Properties predicted by machine learning for materials that may not exist (not calculations):

1. YAgZnF6 (space group P-31c, no. 163): ML-DFT (r2SCAN) mean electron mass 0.57 m_e
2. BaCu2(SeO3)2Cl2 (space group P21, no. 4): ML-DFT (r2SCAN) mean electron mass 6.6 m_e
3. RaZr2O5 (space group C2/m, no. 12): ML-DFT (r2SCAN) mean electron mass 0.92 m_e
4. MnGaAlTe4 (space group Pm, no. 6): ML-r²SCAN+rVV10 mean electron mass 0.38 m_e
5. NpP2S6 (space group P42/m): ML-r²SCAN+rVV10 mean electron mass 10.1 m_e
6. Li2SrI4 (space group C2/m, no. 12): ML-r²SCAN+rVV10 mean electron mass 0.62 m_e
7. Si11H15YO4 (space group P21): ML-r²SCAN+rVV10 mean electron mass 2.08 m_e
8. CrMg3(CO3)4 (space group C2, no. 5): ML-DFT (r2SCAN) mean electron mass 12.3 m_e
9. In2SnTe4 (space group I-4, no. 82): ML-r²SCAN+rVV10 mean electron mass 0.40 m_e
10. Se13H14Hf2O3 (space group P-1): ML-r²SCAN+rVV10 mean electron mass 2.01 m_e
11. Ca4AlNbO8 (space group P21/c, no. 14): ML-DFT (r2SCAN) mean electron mass 2.30 m_e
12. Rb2Li2PuS4 (space group C2/m): ML-r²SCAN+rVV10 mean electron mass 10.4 m_e
13. Cs3HgH5 (space group I4/mcm): ML-DFT (r2SCAN) mean electron mass 0.80 m_e
14. N17H17FO2 (space group P42/ncm, no. 138): ML-r²SCAN+rVV10 mean electron mass 16.0 m_e
15. SrAl2Te4 (space group Fddd): ML-r²SCAN+rVV10 mean electron mass 0.43 m_e
16. CsLuCr2O8 (space group P-3m1, no. 164): ML-DFT (r2SCAN) mean electron mass 2.19 m_e